All values below are estimates from a machine-learned model of what the named method would give, not calculations or measurements. Some random noise has been added.

If ML-predicted r2SCAN+rVV10 is used for Sn(100) on WSi2(001) (molybdenum disilicide structure) with 1.3e15 atoms/cm² of B trapped beneath the film (remark: this method has passed no lab check, and failed one on pairs that react), the resulting relaxed work of separation is 1.15 J/m².
ML-predicted HSE06 predicts the interstitial detachment energy (cost of moving the added interstitial far from the cluster, all species neutral) for the Fe interstitial added to a vacant site bordered by one Be in substitutional positions in Ge to be 3.27 eV.
Here the segregation energy (dopant energy at the best interface site minus that inside the semiconductor) for a single P atom replacing Si where W meets Si(111) (remark: an idealized interface) is given by ML-predicted r2SCAN as about -1.0 eV.
The table lists the ML-predicted HSE06 binding energy (energy released when two neutral defects form a neutral pair) for a complex of an interstitial Hf atom and Se substituting for Ge at nearest-neighbour separation in SiGe as 1.12 eV.
ML-predicted r2SCAN predicts the interfacial work of separation for Ni(111) on HfSiO4(100) (zircon structure) with N at 0.40 monolayer coverage where the two meet (remark: not checked against measurements) to be 0.6 J/m2.
The segregation energy (minimum dopant energy over interface sites minus its energy within the semiconductor) obtained with ML-predicted r2SCAN for an interstitial Ag atom where PdSi (MnP type) meets SiGe(110) (remark: an idealized interface) is about -2.10 eV.
ML-predicted HSE06 predicts the binding energy (cost of moving the two defects far apart, all species neutral) for the 1NN complex of vanadium substituting for Si with the Sb_Si substitutional defect in silicon to be 1.19 eV.
Within the ML-predicted HSE06 approximation, the defect-pair binding energy for Ag at an interstitial site taken up by the Hf vacancy in HfO2 (P21/c) (remark: all defects neutral) takes the value 7.1 eV.
Modelling Ti(0001) on BaO-ended cubic perovskite-type BaZrO3(001) with 4.5e14 H atoms per square centimetre where the two meet (remark: this method failed a lab check: a work of adhesion's change between two substrates) with ML-predicted r2SCAN+rVV10, one finds that the interfacial work of separation (both surfaces relaxed, impurity retained by the one that binds it more strongly) is about 1.6 J/m2.
If you need the film-substrate work of separation (including relaxation, with the impurity remaining on the surface where it is more stable) for Ni(001)/lithium niobate-type LiTaO3(11-20) with Cl at a dose of 8.6e14 cm^-2 between film and substrate (remark: this method failed a lab check: a work of adhesion's change between two substrates), ML-predicted r2SCAN+rVV10 gives 0.4 J/m2.
For reference, the ML-predicted r2SCAN segregation energy (final minus initial energy as the dopant leaves the semiconductor interior for the best interface site) for an interface between HfN and Si(111) containing an extra Fe atom between lattice sites (remark: an idealized interface) is -1.4 eV.
For the work of separation of Ir(111)/B-type pentoxide-type Nb2O5(110) with 8.2e14 H atoms per square centimetre between film and substrate (remark: not checked against measurements), ML-predicted r2SCAN yields about 0.7 J/m².
